Estimates, from a fitted model

Columns: ML-estimated highest Raman-active frequency [wavenumbers]; ML-estimated mean atomic volume [Å³]; ML-estimated heat of formation [eV per atom]
PtKRbN2: 960 22 -0.25
Ag3Cu2SbO6: 680 13.1 -0.80
NaCdSiO3F: 1000 12.9 -2.56
Hg0.97Cd0.03Te: 140 34 -0.17
tetragonal AlKH8N4 (P4/n): 3400 10.1 -0.51
Mg0.84Al0.16B2: 830 9.6 -0.22
Ta0.01BiP0.99O4: 1100 13.5 -2.08
Si2SbHO6: 1900 12.7 -2.32
PdNa: 240 18.2 -0.16
Au2Ce4O9: 590 14.4 -2.86
CrCoAsC8O8: 1900 16.8 -0.72
CSe2: 1300 29 0.55
NdSbTe0.7S0.3: 220 28 -1.41
SmSeSb2: 180 27 -1.11
CeOs2Si2: 430 17.2 -0.71
Nb1.8W0.2SbC: 650 15.7 -0.52